Surrogate-model predictions

We ran ML-predicted HSE06 on La-site Hf next to a Be interstitial (Hf_La–Be_i) in hexagonal La2O3 (No. 164) (remark: shallow levels aren't counted) and found that its transition level above valence band (+3/+1) is 3.91 eV.
We ran surrogate HSE06 on O-site C next to Ce-site La (C_O–La_Ce) in ceria (CeO2) (No. 225) (remark: shallow levels aren't counted) and found that its transition level above valence band (-2/-3) is 3.09 eV.